Predictions of a model fitted to DFT for real and hypothetical materials:

A neutral missing Sc atom (v(Sc)) in Cu4ScSi [F-43m] (Sc-rich) was studied in ML-r²SCAN, where its formation energy equals 1.2 eV.
A neutral missing S atom (v(S)) in Ca3NaSiS3 [P-1] (S-rich) was studied in ML-r²SCAN, where its formation energy equals 5.0 eV.
Within ML-r²SCAN, a neutral missing Se atom (v(Se)) in HgGaInCdAs2Se2 [P2_1] (Se-rich) is found to have a formation energy of 2.1 eV.
A neutral missing Ba atom (v(Ba)) in Cr5Ba8 [Amm2] (Ba-rich) was studied in ML-r²SCAN, where its formation energy equals 1.0 eV.
A neutral missing N atom (v(N)) in TaScN2 [P6_3/mmc] (N-rich) was studied in ML-r²SCAN, where its formation energy equals 4.7 eV.
Within ML-r²SCAN, a neutral Y vacancy in LaYPdO5 [Cm] (Y-rich) is found to have a formation energy of 12.1 eV.
A neutral missing Sc atom (v(Sc)) in Pt8ScY3 [R3m] (Sc-rich) was studied in ML-r²SCAN, where its formation energy equals 2.4 eV.
Within ML-r²SCAN, a neutral Li vacancy in Li8Al3 [R-3m] (Li-rich) is found to have a formation energy of 0.7 eV.
A neutral missing O atom (v(O)) in Pd2NiAgO6 [C2/m] (O-rich) was studied in ML-r²SCAN, where its formation energy equals 1.6 eV.
A neutral missing O atom (v(O)) in AgLa4Sb3O12 [R-3c] (O-rich) was studied in ML-r²SCAN, where its formation energy equals 2.8 eV.
A neutral missing O atom (v(O)) in ZrPdO3 [P2_1/m] (O-rich) was studied in ML-r²SCAN, where its formation energy equals 3.2 eV.
A neutral missing In atom (v(In)) in InNb4C3 [P6_3/mmc] (In-rich) was studied in ML-r²SCAN, where its formation energy equals 1.9 eV.
Within ML-r²SCAN, a neutral missing Mn atom (v(Mn)) in Al18Mo2Mn3 [Fd-3m] (Mn-rich) is found to have a formation energy of 1.3 eV.
Within ML-LDA, a neutral N vacancy in Hf2AgN [P63/mmc] (N-rich) is found to have a formation energy of 4.6 eV.
Within ML-r²SCAN, a neutral missing O atom (v(O)) in PbY4CO10 [Cc] (O-rich) is found to have a formation energy of 1.4 eV.
A neutral missing O atom (v(O)) in CrTlSeO6 [P312] (O-rich) was studied in ML-r²SCAN, where its formation energy equals 2.1 eV.